These calculated values have been blurred a little, so none is exact

Compound; Symmetry; Case; Functional; Remark; Result
zinc-blende GaAs; -; Ga on the As site next to Te on the As site; approximate HSE06; -; binding energy with pair and constituents neutral 1.3 eV
Si2N2O; -; Sn_int carrying total charge +2, orthorhombic; approximate r2SCAN; -; long-range migration barrier (along [0 0 1]) 0.75 eV
zircon, ZrSiO4; -; diffusing Al interstitials [+3]; approximate r2SCAN; -; diffusion barrier (along [0 0 1]) 0.81 eV
bixbyite In2O3; -; Hf_In-F_i pair; approximate HSE06; Hf_In–F_i can rearrange into a lower defect; +1/0 charge-state transition energy above the VBM 0.21 eV
wurtzite AlN; P63mc; Zn replacing an Al atom paired with the Al vacancy; approximate HSE06; "Zn_Al–v_Al can rearrange into a lower defect; v_Al can rearrange into a lower defect"; defect-pair binding energy for Zn_Al(-1) + v_Al(-2) → Zn_Al–v_Al(-3) -0.44 eV
rock-salt MgO; -; Li at a site normally held by Mg immediately neighbouring the Na-on-Mg substitution; approximate HSE06; -; E_B (neutral) 0.96 eV
polar orthorhombic HfO2; -; complex of a single O vacancy and the O vacancy at nearest-neighbour separation; approximate HSE06; -; energy gain upon v_O(+2) + v_O(+2) → v_O–v_O(+4) -0.47 eV
monoclinic Ga2O3; -; Ge_Ga substitutional defect and Zr at a site normally held by Ga side by side; approximate HSE06; -; binding energy (positive if they attract) (Ge_Ga(+1) + Zr_Ga(+1) → Ge_Ga–Zr_Ga(+2)) -0.43 eV
ZnTe; F-43m; Sc migration by the vacancy mechanism, zinc-blende, on Zn's site, paired with a vacancy of Zn, charge -1; approximate r2SCAN; -; migration barrier (in all three dimensions) 1.41 eV
Hf0.5Zr0.5O2 in hafnia's polar orthorhombic form, with Hf and Zr in alternate (001) planes; -; C_O-F_O pair; approximate HSE06; -; energy released by the reaction C_O(-2) + F_O(0) → C_O–F_O(-2) 0.57 eV
cubic diamond (C); -; first-neighbour pair formed by substitutional N on the C site and one Be atom in place of a host C atom; approximate HSE06; -; ε(0/-1) above the valence band maximum 1.05 eV
cubic BN; -; vacant B site adjacent to the O-on-N substitution; approximate HSE06; -; thermodynamic -1/-2 level above the valence band 2.82 eV
cubic Y2O3; -; Ge_Y-N_O complex; approximate HSE06; -; binding energy (positive if they attract) (Ge_Y(+1) + N_O(-1) → Ge_Y–N_O(0)) 1.58 eV
diamond cubic Si; Fd-3m; nearest-neighbor pair of a C_i interstitial and a C_Si substitution; approximate HSE06; -; binding energy when E_F lies at the valence band's top 1.42 eV
baddeleyite (ZrO2); -; Ca replacing a Zr atom paired with Ga at a Zr site; approximate HSE06; "the host may rearrange around Ca_Zr–Ga_Zr(0); the host may rearrange around Ca_Zr–Ga_Zr(-1)"; transition level above valence band (0/-1) 1.48 eV
bulk 2H-MoS2; -; first-neighbour pair formed by the C_S substitutional defect and Re at a site normally held by Mo; approximate HSE06; -; transition level for +1/0 relative to the VBM 0.13 eV